compound & symmetry & method & result \\
\hline
LiTaSe$_{2}$ & No. 194 & ML-r2SCAN+rVV10, quasi-harmonic to first order & mean linear thermal expansion coefficient at room temperature from r2SCAN 13.2 ppm/°C \\
trigonal LaGdTeO6 & No. 163 & ML-r2SCAN+U & average linear thermal expansivity at room temperature 4.8 ppm/°C \\
Tl4CTe4 & Cmc21 & ML-r2SCAN meta-GGA & average linear thermal expansivity at room temperature 21.6 ppm/°C \\
CaPt$_{2}$Ge$_{2}$ & No. 139 & ML-r2SCAN meta-GGA & average linear thermal expansivity at room temperature 14.1 ppm/°C \\